ZrRu3Al2 (P-3m1) | ML-r2SCAN | ωp: 4.51 eV
NNaO2Ti2 (P-3m1, no. 164) | ML-r2SCAN | ωp: 3.31 eV
Ca5Ir6Ti (Immm, no. 71) | ML-r2SCAN | ωp: 5.54 eV
Ag3Ca3RhSn2 (P-62m, no. 189) | ML-r2SCAN | ωp: 3.67 eV